Machine-learning estimates for possibly hypothetical materials (not simulated directly):

Within ML-HSE06 + SOC, the junction between Si0.8125Ge0.1875 and Si0.84375Ge0.15625 grown on Si(001) is found to have an estimated energy gap of Si0.84375Ge0.15625 of 1.00 eV. Within ML-r2SCAN, ThCu7GeTe8 (P2/m) is found to have a C_abs/V of a small sphere in water (700–1350 nm) of 3.82 μm²/μm³. Within ML-r2SCAN, Al8C3P4 (R-3m) is found to have a universal elastic anisotropy (AU) of 0.235. InCr3Te3 (P63/m) was studied in ML-r2SCAN+rVV10, where its universal elastic anisotropy (AU) equals 0.58. Within ML-r2SCAN+rVV10, NaP2RhS2O9 (P21/c) is found to have a total magnetic moment per atom of 0.000 μB/atom. Within ML-r2SCAN+U shifted to the HSE06 gap, triclinic NiMn3Cr2(VO4)6 (P1) is found to have an energy at which direct absorption first reaches 1 per micrometre of 1.71 eV. Within ML-r2SCAN, PO2H (P212121) is found to have a vibrational Helmholtz free energy at 200 K of 135.9 meV atom⁻¹. Within ML-r2SCAN, monoclinic Sr3ZnGe3 (C2/m) is found to have an interband part of Im ε(ω) at a photon energy of 0.75 eV of 11.5. Within ML-r2SCAN, an orthorhombic Ag2GeSiS4(1 1 0) slab (Pmn21) is found to have an estimated energy gap at the surface of 2.00 eV. Within ML-r2SCAN, Hf2BZn (P4/mmm) is found to have a lightness in the CIE L*a*b* color space of 74.8. Within ML-r2SCAN, CaCoNiAs2 (I-4m2) is found to have a P-wave velocity VP of 5.01 km/s. orthorhombic Ca2Zn9Cu4Au9 (Pmn21) was studied in ML-r2SCAN, where its E_coh equals 2.97 eV atom⁻¹.